Estimates for ideal, clean interfaces

Ti2AlC(0001) [P6_3/mmc] on top of ScGe2(021) [Cmcm] by surrogate r2SCAN+rVV10 => work of separation 3.81 J/m²
R-3m As(0001) on P3121 GaAsO4(0001) by surrogate r2SCAN+rVV10 (remark: this method failed a lab check: work of separation) => work of separation 0.54 J/m²